Estimates for ideal, clean interfaces

LuPd(110) (Pm-3m) on a Mg(10-10) (P63/mmc) substrate
functional: ML-predicted r²SCAN+rVV10
work per unit area to separate the interface into two free surfaces: 1.73 J m-2

Ni(111) on C(110) (diamond structure)
functional: ML-predicted r²SCAN+rVV10
remark: this method failed its lab check
reversible work per unit area to separate the interface into two free surfaces: 4.65 J m-2

Pd3Te2(010) (Cmcm) on a LiCl(100) (Fm-3m) substrate
functional: ML-predicted r²SCAN+rVV10
remark: this method failed a lab check: work of separation
work per unit area to separate the interface into two free surfaces: 0.39 J m-2

LaPd3(100) (Pm-3m) on a SnF3(100) (Fm-3m) substrate
functional: ML-predicted r²SCAN+rVV10
remark: this method failed a lab check: work of separation
work per unit area to separate the interface into two free surfaces: 2.8 J m-2